Surrogate-model predictions

Formula	Symmetry	Case	Method	E_bind for neutral pair from neutral constituents (positive = bound) [eV]
cubic yttrium(III) oxide	Ia-3, no. 206	pair made of a Mg atom occupying an Y lattice site and the Cu interstitial (Mg_Y–Cu_i)	ML-predicted HSE06	4.8